Estimates for ideal, clean interfaces

CsCl-type TmTl(111)/tetragonal SrS2(001) interface
functional: surrogate r2SCAN+rVV10
remark: this method failed a lab check: work of separation
work of separation W_sep: 2.57 J m⁻²

fcc Al(100)/orthorhombic BaSiN2(010) interface
functional: surrogate r2SCAN+rVV10
remark: this method failed a lab check: work of separation
work of separation W_sep: 0.51 J m⁻²

cubic RhSi(110)/antifluorite Mg2Si(110) interface
functional: surrogate r2SCAN+rVV10
remark: this method failed a lab check: work of separation
work of separation W_sep: 2.16 J m⁻²

Zn(0001)/KCl(110) (rock salt structure)
functional: surrogate r2SCAN+rVV10
remark: this method failed a lab check: a work of adhesion's change between two substrates
work of separation W_sep: 0.37 J m⁻²

P63/mmc AuSn(10-10) on C2/m Y2Si2O7(010)
functional: surrogate r2SCAN+rVV10
remark: this method failed a lab check: work of separation
work of separation W_sep: 0.83 J m⁻²

Pm-3m YMg(100) on Fm-3m CaF2(110)
functional: surrogate r2SCAN+rVV10
remark: this method failed a lab check: work of separation
work of separation W_sep: 1.2 J m⁻²

cubic SrO(100)/monoclinic InTaO4(110) interface
functional: surrogate r2SCAN+rVV10
work of separation W_sep: 1 J m⁻²

orthorhombic Zr3AlN(010)/cubic TaN(100) interface
functional: surrogate r2SCAN+rVV10
work of separation W_sep: 3.27 J m⁻²